ML-r2SCAN with HSE06 band edges predicts that Pt on Mg's site in SrMg2S3 (P-3m1) (remark: further charges may be stable) has an ε(+1/0) − E_v of 0.90 eV.
ML-r2SCAN+rVV10 with HSE06 band edges predicts that the fcc Ac(100)/rhombohedral NaTmS2(10-14) interface (remark: this method failed a lab check; 4f levels left out) has a φ_Bn of 0.28 eV.
ML-r2SCAN+rVV10 with HSE06 band edges gives the cubic CdTe(110)/perovskite YScO3(001) interface a VBM of CdTe relative to YScO3 of 1.67 eV.
ML-DFT-r2SCAN predicts that AlIn2Ga7N10 (P21, no. 4) has a m_e* of 0.179 m₀.
ML-r2SCAN+rVV10 with HSE06 band edges predicts that Na(110) on PbWO4(101) (scheelite structure) has a φ_Bn of 0.70 eV.
ML-DD-RSH-CAM predicts that an In-on-Sr antisite defect (In_Sr) in SrIn2O4 (strontium indate) (Fd-3m, no. 227) (remark: further charges may be stable) has an ε(+1/0) − E_v of 4.59 eV.
ML-DFT-r2SCAN gives a neutral Ag vacancy in BaAgSeF (P4/nmm) (Ag-rich) a formation energy of 0.79 eV.
ML-HSE06 + spin-orbit coupling gives the In0.3125Ga0.6875P/InN heterojunction (substrate: GaAs(110)) (remark: this method failed a lab check) a VBM of In0.3125Ga0.6875P relative to InN of -0.55 eV.